Estimates, from a fitted model

# ML-estimated energy gap [electron volts]; ML-estimated formation enthalpy [eV/atom]; ML-estimated Debye temperature θ_D [K]
In4MnO8Zn | 2.53 -1.92 410
BrF5Pb2 | 3.91 -2.00 180
Cs0.1K1.9TeBr6 (Fm-3m) | 2.04 -1.14 140
AgBa2In3Se7 | 1.81 -1.14 180
Cs2ZnSi0.03Ge2.97S8 | 3.31 -0.88 200
HoFe0.39Cr0.61O3 (Pnma, orthorhombic) | 2.00 -3.06 490
AlKS6Sn2 | 2.67 -0.94 230
NiZn5S8 | 1.74 -0.75 330